Estimates for ideal, clean interfaces

Co₂MnGa(110) on CaI₂(0001) by ML-estimated r2SCAN+rVV10 (remark: this method failed a lab check: work of separation) -> ideal work of separation 0.3 J m⁻²
ScRh₃(111) on tetragonal MoO₂(101) by ML-estimated r2SCAN+rVV10 -> ideal work of separation 3.11 J m⁻²
CuMnAs(001) on cubic C(100) by ML-estimated r2SCAN+rVV10 (remark: this method failed a lab check: work of separation) -> ideal work of separation 4.55 J m⁻²
W(110) on Ni2B(101) (CuAl2 structure) by ML-estimated r2SCAN+rVV10 (remark: this method has passed no lab check, and failed one on pairs that react) -> ideal work of separation 5.09 J m⁻²
P63/mmc Co(10-10) on P-6m2 GaSe(0001) by ML-estimated r2SCAN+rVV10 (remark: this method failed a lab check: work of separation) -> ideal work of separation 0.63 J m⁻²
NbO(100) on Hf₃Al₃C₅(0001) by ML-estimated r2SCAN+rVV10 -> ideal work of separation 2.84 J m⁻²
Pt₃Ge₂(001) on Cs₂SnCl₆(111) by ML-estimated r2SCAN+rVV10 (remark: this method failed a lab check: work of separation) -> ideal work of separation 0.3 J m⁻²
Pd(001)/Ru-terminated RuSi(111) by ML-estimated r2SCAN+rVV10 (remark: this method has passed no lab check, and failed one on pairs that react) -> ideal work of separation 3.62 J m⁻²
TaNi₂(001) on Cu₃Al(100) by ML-estimated r2SCAN+rVV10 -> ideal work of separation 3.8 J m⁻²
P-31m Ta2N(10-10) on P42/nmc HfO2(001) by ML-estimated r2SCAN+rVV10 (remark: this method failed a lab check: work of separation) -> ideal work of separation 3.13 J m⁻²
P43212 ZnP2(001) on Fm-3m PrN(100) by ML-estimated r2SCAN+rVV10 -> ideal work of separation 1.11 J m⁻²
P-62m Pt2Ge(11-21) on P63/mmc AlTi4N3(0001) by ML-estimated r2SCAN+rVV10 -> ideal work of separation 5.04 J m⁻²
KZnF₃(100) on MoSe₂(0001) by ML-estimated r2SCAN+rVV10 -> ideal work of separation 0.44 J m⁻²
CuRhO₂(101̄4) on Cu₂ZnGeSe₄(101) by ML-estimated r2SCAN+rVV10 -> ideal work of separation 1.08 J m⁻²
I41/amd YPO4(100) on Fm-3m Li2Te(111) by ML-estimated r2SCAN+rVV10 -> ideal work of separation 0.55 J m⁻²
TaO₂(101) on ZnSnF₆(011̄2) by ML-estimated r2SCAN+rVV10 (remark: this method failed a lab check: work of separation) -> ideal work of separation 1.42 J m⁻²